Estimates, from a fitted model

For each compound: ML-estimated shear modulus G [GPa]; ML-estimated bulk modulus [GPa]; ML-estimated melting temperature [K]; ML-estimated total thermal conductivity [W m⁻¹ K⁻¹]; ML-estimated Young's modulus E [GPa]
Fe3BF9 24.3, 59, 980, 1.73, 61
Ba0.92Ni4Sb2.32Sn9.68 40.1, 80, 1000, 17.3, 105
Mn7As4O16F2 38.8, 100, 1500, 2.61, 98
TmP 66, 100, 2900, 9.8, 156
Ta-Cr compound TaCr 84, 220, 2400, 51, 224
BaCl2O4 11.5, 28, 600, 1.36, 30.4
Cr-Co-Ni-Cu compound CrCoNi0.8Cu0.2 89, 190, 1500, 27.1, 231
Ti3Si0.84Ge0.16N2 (P63/mmc) 130, 210, 2300, 15.7, 327
Nb-Hf-V compound NbHfV 34.2, 130, 1900, 14.9, 91